Values estimated by a neural network for possibly hypothetical materials (not calculations)

Calculations on ZnScO3 (R-3) with ML-r2SCAN+rVV10 yield a ΔEf of -2.49 eV atom⁻¹.
With ML-r2SCAN+rVV10, we obtain for tetragonal Mo2IrBiNi (P4/mmm, No. 123) a bulk modulus K of 165 GPa.
With ML-r²SCAN, we obtain for Rh in dilute solid solution in omega-titanium an enthalpy of solution from the pure element of -0.98 eV.
With ML-r²SCAN, we obtain for a (10-10)-oriented surface of hexagonal AgRhS2 (P63mc, No. 186) an ionization energy of 5.44 eV.
With ML-r2SCAN+rVV10 with HSE06 band edges, we obtain for Cl on O's site in CsOH·3H2O (P21/c) (in the growth that favours it most) (remark: further charges may be stable) an E_form (EF at midgap) of 0.98 eV.
Calculations on a (001)-oriented surface of triclinic SrC2O4·H2O (P-1, No. 2) with ML-RPBE yield an adsorption energy of atomic chlorine at the GGA-RPBE level of 0.84 eV.
With ML-G0W0 with spin-orbit coupling, we obtain for monoclinic Na8AlGa7Sn4P16 (P21, No. 4) a predicted Eg of 2.07 eV.
Calculations on a-InZnGaOx (In:Zn:Ga = 70:19:11) with ML-r²SCAN (remark: a learned potential made the glass) yield a static dielectric constant ε0 of 15.3.
Calculations on orthorhombic Y3TiO6 (Cmc21, No. 36) (at 300 K) with ML-r2SCAN+U yield a lattice contribution to thermal conductivity in the isotopically pure limit of 4.7 W/m·K.
With ML-r²SCAN, we obtain for orthorhombic Ba4GaCo8Ni2Ag3 (Amm2, No. 38) a shear modulus of 23.1 GPa.
Calculations on monoclinic V2FeRuAs2 (Pm, No. 6) with ML-r²SCAN yield a low-frequency dielectric constant of 44.9.
With ML-r2SCAN+rVV10, we obtain for orthorhombic Sn2S3 (tin sesquisulfide) (Pnma, No. 62) (temperature: 300) an average lattice thermal conductivity κL at 300 K without isotope scattering (Boltzmann transport equation, r2SCAN) of 2.11 W/m·K.